Machine-learning estimates, not calculations

Compound  Space group  System  Theory  Remark  Result
Al₂O₃ (aluminum oxide)  C2/m  vacancy-mediated I diffusion on the O sublattice, θ-phase, singly positive  surrogate r2SCAN  -  migration barrier 4.28 eV
ceria (CeO2)  Fm-3m  Hf on Ce's site next to interstitial Na  ML-HSE06  shallow levels aren't counted  (+1/+2) thermodynamic transition level above the valence band edge 0.63 eV
ordered Hf₀.₅Zr₀.₅O₂  Pc  interstitial Re (Reᵢ) diffusion, ordered ferroelectric, triply positive  ML-estimated r2SCAN  -  migration barrier 2.44 eV
4H-SiC  -  complex of Mn at an interstitial site and B substituting for C  ML-HSE06  -  binding energy of the complex (positive if bound) for neutral defects 2.67 eV
tungstenite (WS₂)  P6₃/mmc  complex of Be at an interstitial site and Se substituting for S  estimated HSE06  -  binding energy of the complex (positive if bound) for (Se_S–Beᵢ)⁰ formed from Se_S⁰ + Beᵢ⁰ 0.03 eV
rutile SnO2  P42/mnm  Mg on Sn's site next to N on O's site  ML-estimated HSE06  -  binding energy of the complex (positive if bound) for neutral defects 1.71 eV
ZnO  P63mc  H migration by the interstitial mechanism, wurtzite, charge -1  estimated HSE06  -  migration barrier 1.02 eV
ZrO₂ (zirconium oxide)  P4₂/nmc  interstitial Pt (Ptᵢ) diffusion, tetragonal, net charge 0  surrogate r2SCAN  -  migration barrier 1.51 eV
ZnTe  F-43m  Si on Te's site next to Sn on Zn's site  ML-predicted HSE06  shallow levels aren't counted  (-2/0) thermodynamic transition level above the valence band edge 1.69 eV
monoclinic HfO₂  -  complex of K at an interstitial site and Sc substituting for Hf  ML-predicted HSE06  shallow levels aren't counted  (0/+1) thermodynamic transition level below the conduction band edge 5.33 eV
hexagonal GaN  -  complex of Mn at an interstitial site and P substituting for Ga  estimated HSE06  shallow levels aren't counted  (0/+1) thermodynamic transition level above the valence band edge 2.81 eV
cubic Sc₂O₃  Ia-3  complex of F at an interstitial site and Nb substituting for Sc  ML-estimated HSE06  shallow levels aren't counted  (0/+1) thermodynamic transition level above the valence band edge 3.94 eV
Si2N2O  Cmc21  Ga on O's site next to Te on O's site  ML-HSE06  -  binding energy of the complex (positive if bound) for (Ga_O–Te_O)⁻² formed from Ga_O⁻² + Te_O⁰ 0.79 eV
diamond-cubic Ge  -  complex of Se on a lattice site and As on a lattice site  estimated HSE06  shallow levels aren't counted  (+1/+2) thermodynamic transition level below the conduction band edge 0.51 eV
Si3N4  P63/m  S migration by the interstitial mechanism, β-phase, charge +2  ML-r2SCAN  -  migration barrier 0.58 eV
wurtzite AlN  P63mc  Ca on Al's site next to interstitial Mn  ML-estimated HSE06  -  binding energy of the complex (positive if bound) for (Ca_Al–Mnᵢ)⁰ formed from Ca_Al⁻¹ + Mnᵢ⁺¹ 0.97 eV
diamond cubic Si  Fd-3m  Ag on Si's site next to interstitial Mn  estimated HSE06  shallow levels aren't counted  (+1/+2) thermodynamic transition level below the conduction band edge 1.05 eV
NiSi₂ (nickel silicide)  Fm-3m  vacancy-mediated N diffusion on the Si sublattice, fluorite-type  ML-estimated r2SCAN  -  migration barrier 1.77 eV
monoclinic Ga₂O₃  -  complex of Ni substituting for Ga and F substituting for O  surrogate HSE06  -  binding energy of the complex (positive if bound) for (F_O–Ni_Ga)⁺¹ formed from F_O⁺¹ + Ni_Ga⁰ 0.19 eV
zincblende ZnS  -  complex of Mn substituting for Zn and C substituting for S  ML-predicted HSE06  -  binding energy of the complex (positive if bound) for neutral defects 0.85 eV
HfSiO₄  I4₁/amd  interstitial Mo (Moᵢ) diffusion, zircon-type, singly positive  surrogate r2SCAN  -  migration barrier 1 eV
antiferrodistortive SrTiO₃  -  complex of In substituting for Sr and Ga substituting for Sr  ML-predicted HSE06  -  binding energy of the complex (positive if bound) for neutral defects 0.29 eV
ZnSe  F-43m  Fe migration by the interstitial mechanism, zinc-blende, charge 0  ML-r2SCAN  -  migration barrier 0.53 eV
C  Fd-3m  interstitial H next to interstitial Mn  surrogate HSE06  -  binding energy of the complex (positive if bound) for (Hᵢ–Mnᵢ)⁰ formed from Hᵢ⁻¹ + Mnᵢ⁺¹ 3.49 eV